Estimates from a network trained on simulations for possibly hypothetical materials:

[ML-r²SCAN] Ca3GaP3 in Pnma: polaron mass for holes = 0.62 m_e
[ML-r²SCAN+rVV10 and r²SCAN] orthorhombic Sr3P4 in Fdd2, #43: polaron mass for holes = 1.52 m_e
[ML-r²SCAN+rVV10 and r²SCAN] HgIn3AsTe4 in P1: polaron mass for holes = 0.288 m_e
[ML-r²SCAN+rVV10 and r²SCAN] monoclinic Y3Sc3Se10 in C2, #5: polaron mass for holes = 0.76 m_e
[ML-r²SCAN] monoclinic BeAs2 in C2/c, #15: polaron mass for holes = 0.255 m_e
[ML-r²SCAN] triclinic Mg6V4Se18S5O in P-1, #2: polaron mass for holes = 2.78 m_e
[ML-r²SCAN+rVV10 and r²SCAN] BaAl2Se4 in Pc: polaron mass for holes = 2.38 m_e
[ML-r²SCAN+rVV10 and r²SCAN] orthorhombic CsYMnS3 in Cmcm, #63: polaron mass for holes = 5.6 m_e
[ML-r²SCAN] orthorhombic Ca3GaAs3 in Pnma, #62: polaron mass for holes = 0.46 m_e
[ML-r²SCAN] tetragonal AgZnP in P4/nmm, #129: polaron mass for holes = 0.368 m_e
[ML-r²SCAN] cubic Sr6GeO8 in Fm-3m, #225: polaron mass for holes = 6.0 m_e
[ML-r²SCAN] orthorhombic ZnScGaS4 in Imma, #74: polaron mass for holes = 0.93 m_e
[ML-r²SCAN] orthorhombic Ba5Al2P6 in Pbam, #55: polaron mass for holes = 1.04 m_e
[ML-r²SCAN+rVV10 and r²SCAN] orthorhombic Ag2CdGeS4 in Pmn21, #31: polaron mass for holes = 1.04 m_e
[ML-r²SCAN] cubic ZrAuAl in F-43m, #216: polaron mass for holes = 1.30 m_e
[ML-r²SCAN] MgZn2Se3 in Fdd2: polaron mass for holes = 0.94 m_e
[ML-r²SCAN+rVV10 and r²SCAN] tetragonal ordered AlSb0.5P0.5 in I-42d, #122: polaron mass for holes = 0.39 m_e
[ML-r²SCAN] monoclinic Bi2CuPtO6 in P21/c, #14: polaron mass for holes = 3.15 m_e
[ML-r²SCAN] orthorhombic KBa5SiAsO2 in Pmn21, #31: polaron mass for holes = 0.82 m_e
[ML-r²SCAN+rVV10 and r²SCAN] MgSb2Se4 in Cc: polaron mass for holes = 0.93 m_e
[ML-r²SCAN] triclinic CsY2AgSe4 in P-1, #2: polaron mass for holes = 0.98 m_e
[ML-r²SCAN+U] orthorhombic Ga5Co3Bi2Se3O26 in Cmcm, #63: polaron mass for holes = 8.8 m_e
[ML-r²SCAN] monoclinic Na4Y4TeSeS2O4 in P21/c, #14: polaron mass for holes = 1.85 m_e
[ML-r²SCAN] monoclinic Cs2Mn7Tl14Sn8Te31 in C2/c, #15: polaron mass for holes = 0.62 m_e